# Neural-network predictions (not calculations)

Task: estimate the ML-r2SCAN+rVV10 with HSE06 band edges result for HfSe2 monolayer contacted by ZrC (100) (remark: this method failed a lab check).
Answer: n-type SBH 0.2 eV